ML estimates for possibly hypothetical materials (not simulated directly).

With ML-r2SCAN+rVV10, we obtain for Mg7In2Si3Se7S9 (P21/m) a conduction-band effective mass of 0.41 m₀.

With ML-r2SCAN+rVV10, we obtain for Cs2Zn3S4 (P31) a conduction-band effective mass of 0.272 m₀.

Calculations on AgBiP2Se6 (P312) with ML-r2SCAN+rVV10 yield a conduction-band effective mass of 0.41 m₀.

Calculations on LiY4AsSeS2N4 (C2/m) with ML-r2SCAN yield a conduction-band effective mass of 0.63 m₀.

Calculations on BeGeAs2 (I-42d) with ML-r2SCAN yield a conduction-band effective mass of 0.35 m₀.

With ML-r2SCAN, we obtain for KNaSc2Ge4O12 (Cm) a conduction-band effective mass of 0.49 m₀.

Calculations on Ba2Ag2SeS2 (C2/m) with ML-r2SCAN+rVV10 yield a conduction-band effective mass of 0.32 m₀.

With ML-r2SCAN+U, we obtain for MnGeF4 (C2/c) a conduction-band effective mass of 1.05 m₀.

Calculations on (PO2)AsF6 (C2/m) with ML-r2SCAN+rVV10 yield a conduction-band effective mass of 1.38 m₀.

With ML-r2SCAN+rVV10, we obtain for KLuMnSe3 (Cmcm) a conduction-band effective mass of 2.29 m₀.

With ML-r2SCAN, we obtain for TlCuNiBF13 (C2/m) a conduction-band effective mass of 4.1 m₀.

With ML-r2SCAN, we obtain for SrSc2TiS6 (P21) a conduction-band effective mass of 2.25 m₀.